Q: What does ML-r2SCAN+rVV10 give for Ta₀.₃₂Zr₀.₃Zn₀.₂Si₀.₁₈O₁.₉₆ glass (remark: a learned potential made the glass)?
A: The energy of formation from the elements is -3.01 eV per atom.

Q: What does ML-r2SCAN+rVV10 with HSE06 band edges give for Re(0001)/Y₂Si₂O₇(110) (thortveitite structure)?
A: The n-type SBH is 2.33 eV.